Predictions of a model fitted to DFT for real and hypothetical materials (not calculations):

[ML-DFT-r2SCAN] rhombohedral Hf3Sc16Mo2N11 (space group R-3): interband ε2 at 3 eV = 7.8
[ML-r2SCAN+rVV10] hexagonal BaZnBi (space group P63/mmc): interband ε2 at 3 eV = 12.4
[ML-DFT-r2SCAN] tetragonal Sr3Al8Tl5Rh (space group I4/mmm): interband ε2 at 3 eV = 17.3
[ML-DFT-r2SCAN] Ba4Cu3Si5 (space group R3): interband ε2 at 3 eV = 11.2
[ML-DFT-r2SCAN] hexagonal Ba3V5 (space group P63/mmc): interband ε2 at 3 eV = 12.0
[ML-DFT-r2SCAN] Zr4Cu2O (space group Fd-3m): interband ε2 at 3 eV = 13.9
[ML-DFT-r2SCAN] orthorhombic CaZnZr2B4 (space group Cmcm): interband ε2 at 3 eV = 11.7
[ML-DFT-r2SCAN] orthorhombic TiMo (space group Cmmm): interband ε2 at 3 eV = 19.4